Machine-learning estimates, not calculations

According to surrogate r2SCAN+rVV10, the Nb(110)–rutile-structured GeO2(110) interface (remark: this method failed a lab check: a work of adhesion's change between two substrates) has a separation work of 2.41 J m-2.

According to surrogate r2SCAN+rVV10, the Au(111)–Mo2B(101) interface (remark: this method has passed no lab check, and failed one on pairs that react) has a separation work of 3.2 J m-2.

At the surrogate r2SCAN+rVV10 level, Pm-3n V3Sb(110) on R-3 Mo3Te4(11-20) shows an ideal work of separation (W_sep) of 2.97 J m-2.

According to surrogate r2SCAN+rVV10, the Re(0001)–IrSi(011) interface (remark: this method has passed no lab check, and failed one on pairs that react) has a separation work of 3.95 J m-2.

According to surrogate r2SCAN+rVV10, Pm-3m SrHg(100) on I-42d CuPN2(110) (remark: this method failed a lab check: work of separation) has an ideal work of separation (W_sep) of 2.92 J m-2.

At the surrogate r2SCAN+rVV10 level, OsAl2(001) [I4/mmm]/BaMg2As2(0001) [P-3m1] shows an ideal work of separation (W_sep) of 1.19 J m-2.

At the surrogate r2SCAN+rVV10 level, BeSiN2(100) [Pna2_1]/Te(10-10) [P3_121] shows an ideal work of separation (W_sep) of 0.79 J m-2.

At the surrogate r2SCAN+rVV10 level, Nb2AlC(0001) [P6_3/mmc]/Zr3O(10-11) [R-3c] shows an ideal work of separation (W_sep) of 3.4 J m-2.

According to surrogate r2SCAN+rVV10, Ba3SnO(110) [Pm-3m]/HfO2(001) [P4_2/nmc] (remark: this method failed a lab check: work of separation) has an ideal work of separation (W_sep) of 0.75 J m-2.

At the surrogate r2SCAN+rVV10 level, Pd(111) [Fm-3m]/VIr3(111) [Pm-3m] shows an ideal work of separation (W_sep) of 4.88 J m-2.

According to surrogate r2SCAN+rVV10, P4mm BaTiO3(110) on R-3m Ba3V2O8(01-12) has an ideal work of separation (W_sep) of 1.18 J m-2.

According to surrogate r2SCAN+rVV10, Pt2Si(101) [I4/mmm]/CuInS2(101) [I-42d] (remark: this method failed a lab check: work of separation) has an ideal work of separation (W_sep) of 1.38 J m-2.